Learned estimates of DFT results for materials that may not exist

We ran ML-DFT-r2SCAN on Ag3In4 (C2/m) and found that its √⟨v_F²⟩ is 11.0 ×10⁵ m/s.